SiGe(100) covered by V<sub>2</sub>Ga<sub>5</sub> was studied in ML-r2SCAN with HSE06 band edges (remark: this method failed a lab check), where its n-type barrier height equals 0.69 eV.
Ge(110) covered by TiZn<sub>2</sub> was studied in ML-r2SCAN with HSE06 band edges (remark: this method failed a lab check), where its n-type barrier height equals 0.46 eV.